Approximate values: calculated results with some random noise added.

The approximate dielectric-dependent hybrid with spin–orbit coupling result for the hole barrier from the first layer into the second of BiLuO₃/Ba₀.₅Pb₀.₅ZrO₃, (001) orientation, at the in-plane lattice constant of Ba₀.₅Pb₀.₅ZrO₃ is about 0.10 eV.
For the work of separation of bilayer NbF4, approximate r2SCAN+rVV10 yields about 0.25 J/m².
For the work of separation of Pm-3m HfIr3(100) on Im-3m V(100), approximate r2SCAN+rVV10 yields about 6.30 J/m².
The approximate r2SCAN+rVV10 number for the work of separation of SrNbO₃(100) on top of Ta₂Se₃(101̄) is 1.09 J/m².
The approximate r²SCAN functional places the free energy of segregation to grain boundaries for chromium in copper at 800 K at about 0.04 eV.
Turning to palladium diffusing interstitially in monoclinic hafnium dioxide (P2₁/c, no. 14, q=0), the approximate r²SCAN upper bound on the migration barrier (in all three dimensions) amounts to about 2.77 eV.
For a system consisting of Ba₂ZrS₄(001) covered by TiS₂(0001), the approximate r2SCAN+rVV10 with HSE06 band edges conduction offset (film less substrate) is about -0.52 eV.
